Machine-learning estimates, not calculations

compound; method; W_sep [J/m²]
orthorhombic SrCaSn(001) with an orthorhombic cesium sulfide (001) overlayer; estimated r2SCAN+rVV10; 0.94
Fm-3m TiN(100) on Pm-3m Cu3Au(100); estimated r2SCAN+rVV10; 1.93
R-3m BaSiF6(11-20) on I-42d CuAlS2(101); estimated r2SCAN+rVV10; 0.42
tetragonal zirconia(100) with a monoclinic zirconium trisulfide (001) overlayer; estimated r2SCAN+rVV10; 0.58
orthorhombic Sr2PdO3(001) with an orthorhombic barium metaniobate (010) overlayer; estimated r2SCAN+rVV10; 0.63
Fm-3m Co(100) on P4132 Nb3Al2C(100); estimated r2SCAN+rVV10; 4.23
P4/mbm Nb3Si2(100) on Im-3m Li(100); estimated r2SCAN+rVV10; 2.22
tetragonal Hf3Te2(001) with a tetragonal Zr3Te(100) overlayer; estimated r2SCAN+rVV10; 1.1
cubic RbHgF3(110) with a rhombohedral strontium cyanamide (01-12) overlayer; estimated r2SCAN+rVV10; 0.93
R3m GeTe(11-20) on P42/nmc HfO2(100); estimated r2SCAN+rVV10; 0.68
cubic LaPd3(111) with a cubic vanadium nitride (100) overlayer; estimated r2SCAN+rVV10; 1.84
tetragonal terbium phosphate (110) with an orthorhombic osmium diphosphide (010) overlayer; estimated r2SCAN+rVV10; 1.01